Predictions of a model fitted to DFT (not simulated directly).

- amorphous P48Ta26Ca15Hf11 oxide: ML-r2SCAN+rVV10 (remark: a learned potential made the glass) density 4.67 g/cm³